ML-DFT (r2SCAN) gives non-crystalline Al–Hf–Ta–O (16.3 at.% Al, 15.2 at.% Hf, 3.9 at.% Ta and 64.6 at.% O) (remark: a learned potential made the glass) a static dielectric constant ε_0 of 14.4. ML-HSE06 + spin-orbit coupling predicts that the AlxGa1−xN (x = 0.125)–In0.0625Al0.0625Ga0.875N heterointerface, coherently strained to (10−10)-oriented ZnO (remark: this method failed a lab check) has a conduction band step from the first layer to the second layer of -0.19 eV. ML-r2SCAN+U predicts that a neutral F-site vacancy (V_F) in BiF6Mn [Fm-3m] (F-rich) has a ΔE_f of 3.80 eV. ML-DFT (r2SCAN) predicts that non-crystalline SiC:H (15 at.% Si, 20 at.% C and 65 at.% H, mass density 1.984 g cm⁻³) (remark: a learned potential made the glass) has a static dielectric constant ε_0 of 5.44. ML-DFT (r2SCAN) gives a film of Au3Cu on AlSb(001) a specific interfacial energy of 0.10 J/m². ML-r2SCAN+rVV10 predicts that a neutral vanadium-site vacancy (v_V) in NiS8V4 [C2/m] (V-rich) has a ΔE_f of 4.13 eV. ML-DFT (r2SCAN) predicts that the (10-11) surface of Au3CoPd2 [P-3m1] has a work function Φ of 4.97 eV. ML-r2SCAN+rVV10 predicts that the V(110)–1L-MoSSe (Se side down) interface has an unrelaxed work of separation W_sep of 1.84 J/m². ML-r2SCAN+rVV10 with HSE06 band edges predicts that the TaC(100)–1L-Bi2Se3 interface (remark: this method failed a lab check) has a Schottky barrier to the conduction band of -0.89 eV. ML-DFT (r2SCAN) gives Ag4InPt3 [I4/m] a K_0 of 151 GPa. ML-r2SCAN+rVV10 with HSE06 band edges gives a ZrSi2(001) contact to YAlO3(110) (remark: this method failed a lab check) a Schottky barrier to the conduction band of 2.87 eV. ML-r2SCAN+rVV10 predicts that Fr2MgS9Sn4Te4 [P3m1] has a lattice contribution to the thermal conductivity at 300 K (directional average, single isotope per element, r2SCAN + BTE) of 0.77 W/(m·K). ML-r2SCAN+rVV10 predicts that zinc metaphosphate [P4_2/mnm] has a K_0 of 224 GPa. ML-r2SCAN+rVV10 predicts that ScSeTe [Cmcm] has a shear modulus μ of 22.7 GPa. ML-r2SCAN+rVV10 predicts that amorphous La70Ti18Fe10Ta2 oxide (remark: a learned potential made the glass) has a Young modulus of 85 GPa. ML-DFT (r2SCAN) gives Pt3Sb on top of amorphous HfO2 (remark: a learned potential made the glass) an unrelaxed work of separation of 0.63 J/m². ML-r2SCAN on a learned potential's paths predicts that Cd migration by the vacancy mechanism in CdMg3S4 [R3m] (charge: 2, path: the easiest) has an activation energy for migration of 0.96 eV. ML-r2SCAN+rVV10 with HSE06 band edges predicts that an Au(111) contact to InS(100) (remark: this method failed a lab check) has a Schottky barrier to the conduction band of 0.16 eV. ML-hybrid DFT (HSE06) predicts that the (2 1 0) surface of C14H22O8P2S2 [P-1] (from the bulk band edges) has an ionization energy of 6.58 eV. ML-DFT (r2SCAN) predicts that the (0 1 1) surface of O2RbSc [P2_12_12_1] has a surface energy σ of 0.87 J/m². ML-DFT (r2SCAN) gives non-crystalline In22Sn10.2Zn7.1O60.6 (remark: a learned potential made the glass) a static dielectric constant ε_0 of 15.6. ML-DFT (r2SCAN) gives AuFePd14 [Amm2] a K_0 of 181 GPa. ML-revTPSS gives Al4Co2Y [I4/mmm] an enthalpy of formation of -0.51 eV/atom. ML-PBEsol+U gives GeIn7O12 [R-3] (remark: without LO-TO splitting) a highest-frequency Γ mode without LO–TO splitting of 621 cm^-1.